Mg2Mn(OH)6 (P21/c) | ML-r2SCAN+U | Poisson ratio: 0.25
NbZrMoNi (Im-3m) | ML-r2SCAN | Poisson ratio: 0.34
Cu₂AuBeZn (I4mm, tetragonal) | ML-r2SCAN | Poisson ratio: 0.36
Y₆Zn₅N (Cmmm, orthorhombic) | ML-r2SCAN | Poisson ratio: 0.25